Estimates, from a fitted model

# ML-estimated thermal conductivity k [W m⁻¹ K⁻¹]; ML-estimated bulk modulus [GPa]; ML-estimated volume per atom [Å³]
La2Nd2B2O9: 2.33 133 13.42
Cs2.95Rb0.05Bi2Cl9: 0.308 13.5 33.7
PrSi2AgO6: 1.32 95 13.28
Zr0.6Ti0.4CoSb: 12.1 132 17.97
VAg3Sn2Te4Se4: 0.349 30.7 26.8
Ba0.99Ca0.01S: 4.16 47.3 32.5
Nd3Sc5O12: 3.85 172 12.81
Eu3TaTiFe2O11: 2.20 162 12.32
Zr0.85Ti0.15CoSb: 11.4 133 18.36
Mg2Tl3Cd4Bi3S12: 0.59 40.7 24.1
K2Cu3Ge5O14: 3.91 57 13.58
Cu4SiSe2O8: 1.15 59 12.67
Zr1.12Ir0.9604Pt0.0196Sb0.9: 8.0 160 20.4
Be(GaSe2)2: 4.35 54 22.2
CaAg2SnSe4: 0.462 38.8 25.7
K6Rb4CdP4: 0.77 17.6 35.8
Cd0.52Zn0.48Te: 2.84 44.4 30.6
In4Si3O12: 5.9 163 11.73
IN: 2.59 10.0 27.8
Te0.9Ti0.1O2: 1.51 47.7 14.43
trichloroamine: 1.58 6.8 25.0
CsTmF4: 1.71 42.1 18.34
NaGd(MoO4)2: 2.67 80 13.61
SiAg2HgSe4: 0.328 47.3 25.1